ML-r2SCAN meta-GGA gives La2Ta2O7F2 (C2/m) a low-frequency dielectric constant of 26.0. ML-r2SCAN meta-GGA predicts that Al5SiO2N5 (P6_3mc) has a low-frequency dielectric constant of 7.9. ML-r2SCAN and r2SCAN+rVV10 gives MnFeAlS4 (P4_122) a low-frequency dielectric constant of 15.9. ML-r2SCAN0 gives Zn3Pa2O8 (Cmce) a low-frequency dielectric constant of 16.5. ML-r2SCAN meta-GGA predicts that Mg6Si15Hg2Ge5O48 (P-1) has a low-frequency dielectric constant of 7.3. ML-r2SCAN meta-GGA predicts that CeCuNTe (P4/nmm) has a low-frequency dielectric constant of 36.8. ML-r2SCAN and r2SCAN+rVV10 gives Rb3Al2As3 (I213) a low-frequency dielectric constant of 10.9. ML-r2SCAN meta-GGA gives Ag2CdSiSe4 (Pmn2_1) a low-frequency dielectric constant of 9.9. ML-r2SCAN and PBEsol+U predicts that Na3Ca3IO8 (R-3m) has a low-frequency dielectric constant of 9.0. ML-r2SCAN and r2SCAN+rVV10 gives CsRbSiTe3 (C2/m) a low-frequency dielectric constant of 7.5. ML-r2SCAN+U and HSE06 gives BaCoOsO6 (P312) a low-frequency dielectric constant of 14.2. ML-r2SCAN meta-GGA gives AuAsO4 (C2/c) a low-frequency dielectric constant of 5.89. ML-r2SCAN meta-GGA gives Zn6GeO8 (Cm) a low-frequency dielectric constant of 9.1. ML-r2SCAN meta-GGA predicts that GePN3 (P2_1) has a low-frequency dielectric constant of 8.2. ML-r2SCAN meta-GGA gives BiAsTe3 (Pnma) a low-frequency dielectric constant of 86. ML-r2SCAN meta-GGA gives GaAsO3 (R3m) a low-frequency dielectric constant of 9.3. ML-r2SCAN+U, with HSE06's ε∞ gives YBi4Al5O15 (P1) a low-frequency dielectric constant of 43.1. ML-r2SCAN and HSE06 predicts that Ca8PbZn7O16 (Cm) has a low-frequency dielectric constant of 18.2. ML-r2SCAN meta-GGA gives PbSbF7 (P2_1) a low-frequency dielectric constant of 14.2. ML-HSE06 hybrid DFT gives Dy2GeO5 (C2/c) a low-frequency dielectric constant of 11.1. ML-r2SCANh gives Cd3Be2O5 (P21/c) a low-frequency dielectric constant of 12.3. ML-r2SCAN and HSE06 gives TaTi3Sn3F22 (P43212) a low-frequency dielectric constant of 15.7. ML-r2SCAN meta-GGA gives TlSr2RuO6 (C2/m) a low-frequency dielectric constant of 25.5. ML-HSEsol gives Na2AgAs (Cm) a low-frequency dielectric constant of 14.2. ML-r2SCAN and HSE06 predicts that Li9Ce3Al2InSb9 (P21/c) has a low-frequency dielectric constant of 22.1. ML-r2SCANh gives Al2Ga3Bi6P9O30 (P3m1) a low-frequency dielectric constant of 12.6. ML-r2SCAN and r2SCAN+rVV10 gives In2GeTe4 (I-4) a low-frequency dielectric constant of 19.6. ML-r2SCAN and HSE06 gives Fr8NaAl3H18 (P1) a low-frequency dielectric constant of 8.3. ML-r2SCAN and r2SCAN+rVV10 predicts that Na6HfSi2Te14 (C2) has a low-frequency dielectric constant of 14.7. ML-r2SCAN meta-GGA predicts that HfZrGa2Cu2Au2Se8 (Imm2) has a low-frequency dielectric constant of 16.3. ML-r2SCAN meta-GGA gives Zr2TiO6 (I41/amd) a low-frequency dielectric constant of 23.1. ML-r2SCAN and r2SCAN+rVV10 gives CuAsS2 (Pnma) a low-frequency dielectric constant of 20.4.